Machine-learning estimates, not calculations

monoclinic HfO₂, (Ba_{Hf} + Coᵢ) complex by ML-HSE06 -> binding energy (positive if they attract) (Ba_Hf(-1) + Co_i(+2) → Ba_Hf–Co_i(+1)) 1.65 eV
h-BN in P63/mmc, As on N's site next to Zn on B's site by surrogate HSE06 -> binding energy (positive if they attract) (Fermi level at mid-gap) 0.53 eV
alpha-Al₂O₃, (Cd_{Al} + N_{O}) complex by surrogate HSE06 -> binding energy (positive if they attract) (between neutral defects) 1.25 eV
wurtzite ZnO in P6₃mc, (Cuᵢ + Kᵢ) complex by ML-predicted HSE06 -> binding energy (positive if they attract) (Cu_i(+2) + K_i(+1) → Cu_i–K_i(+3)) -0.81 eV
β-Si3N4 in P63/m, Ca on Si's site next to interstitial N by estimated HSE06 -> binding energy (positive if they attract) (Ca_Si(-1) + N_i(0) → Ca_Si–N_i(-1)) 2.18 eV
wurtzite AlN, (Mn_{Al} + Mo_{Al}) complex by surrogate HSE06 -> binding energy (positive if they attract) (Fermi level at the valence band's top) -1.96 eV
2H-MoS₂ in P6₃/mmc, (I_{S} + Re_{Mo}) complex by ML-HSE06 -> binding energy (positive if they attract) (I_S(+1) + Re_Mo(+1) → I_S–Re_Mo(+2)) -0.6 eV
monoclinic HfZrO₄ in Pc, (Li_{Zr} + Cᵢ) complex, an ordered alloy by estimated HSE06 -> binding energy (positive if they attract) (Li_Zr(-3) + C_i(+1) → Li_Zr–C_i(-2)) 1.83 eV
wurtzite GaN in P6₃mc, (Coᵢ + Gaᵢ) complex by surrogate HSE06 -> binding energy (positive if they attract) (Co_i(+1) + Ga_i(+3) → Co_i–Ga_i(+4)) -1.08 eV
4H-SiC in P6₃mc, (Cuᵢ + Nᵢ) complex by ML-HSE06 -> binding energy (positive if they attract) (Cu_i(+1) + N_i(-1) → Cu_i–N_i(0)) 1.78 eV
ceria (CeO₂) in Fm3̄m, (P_{Ce} + Sc_{Ce}) complex by surrogate HSE06 -> binding energy (positive if they attract) (Fermi level at mid-gap) 0.57 eV
cubic Y2O3 in Ia-3, Mn on Y's site next to S on O's site by surrogate HSE06 -> binding energy (positive if they attract) (Mn_Y(+1) + S_O(+4) → Mn_Y–S_O(+5)) 0.34 eV
cubic InP in F4̄3m, (Cd_{In} + Ga_{P}) complex by ML-HSE06 -> binding energy (positive if they attract) (Cd_In(-1) + Ga_P(+4) → Cd_In–Ga_P(+3)) 1.82 eV
MgO in Fm-3m, Li on Mg's site next to interstitial vanadium (V, which isn't a vacancy) by estimated HSE06 -> binding energy (positive if they attract) (Li_Mg(-1) + vanadium_i(0) → Li_Mg–vanadium_i(-1)) 0.36 eV
diamond-cubic Ge in Fd-3m, vacancy of Ge next to interstitial N by ML-predicted HSE06 -> binding energy (positive if they attract) (v_Ge(-2) + N_i(0) → v_Ge–N_i(-2)) 1.97 eV
cubic Sc2O3 in Ia-3, F on O's site next to interstitial N by ML-HSE06 -> binding energy (positive if they attract) (Fermi level at the conduction band's bottom) 1.41 eV